Estimated by a model fitted to DFT

Calculations on Pm-3m NiAl(110) on P63/mmc V2AlC(0001) with ML-predicted r²SCAN+rVV10 yield a work of separation of 4.45 J/m².

With ML-predicted r²SCAN+rVV10, we obtain for Tl(0001) in contact with scheelite-type BaWO<sub>4</sub>(101) (remark: this method failed a lab check: a work of adhesion's change between two substrates) a work of separation of 0.44 J/m².

Calculations on I4/mcm Nb5Ge3(110) on Cmcm ZrSi(010) with ML-predicted r²SCAN+rVV10 yield a work of separation of 3.42 J/m².

Calculations on cubic MgSe<sub>2</sub>(100)/tetragonal SnF<sub>4</sub>(001) with ML-predicted r²SCAN+rVV10 yield a work of separation of 0.22 J/m².

Calculations on InSe(0001) [P6<sub>3</sub>/mmc]/tetragonal CdAs<sub>2</sub>(100) with ML-predicted r²SCAN+rVV10 yield a work of separation of 0.38 J/m².

Calculations on Ba(110) in contact with rock salt-type HfC(110) with ML-predicted r²SCAN+rVV10 (remark: this method has passed no lab check, and failed one on pairs that react) yield a work of separation of 2.29 J/m².

Calculations on hexagonal PtSb(10-11)/tetragonal CoPt(100) with ML-predicted r²SCAN+rVV10 yield a work of separation of 2.92 J/m².

With ML-predicted r²SCAN+rVV10, we obtain for P6/mmm LaGa2(0001) on R-3 MgTiO3(0001) (remark: this method failed a lab check: work of separation) a work of separation of 2.02 J/m².

With ML-predicted r²SCAN+rVV10, we obtain for cubic Rb<sub>2</sub>O(100)/trirutile MgTa<sub>2</sub>O<sub>6</sub>(100) a work of separation of 0.57 J/m².

With ML-predicted r²SCAN+rVV10, we obtain for C15 LuIr<sub>2</sub>(100)/cubic TiIr<sub>3</sub>(100) a work of separation of 5.14 J/m².

Calculations on cubic MgTe<sub>2</sub>(100)/cubic BeS(100) with ML-predicted r²SCAN+rVV10 yield a work of separation of 0.85 J/m².

With ML-predicted r²SCAN+rVV10, we obtain for tetragonal FePt(101)/CdSb-type ZnAs(010) (remark: this method failed a lab check: work of separation) a work of separation of 1.93 J/m².